Surrogate-model predictions

compound & functional & separation work [J/m^2] \\
\hline
Nb(110) covered by LaCuO$_{3}$(11$\bar{2}$0) & estimated r2SCAN+rVV10 & 5.93 \\
P4/mmm MnIr(112) on Fm-3m Al(100) & estimated r2SCAN+rVV10 & 3.95 \\
ZnSnSb$_{2}$(110) covered by InAs(110) & estimated r2SCAN+rVV10 & 1.3 \\
HfGe$_{2}$(010) covered by Ti$_{3}$SiC$_{2}$(0001) & estimated r2SCAN+rVV10 & 4.63 \\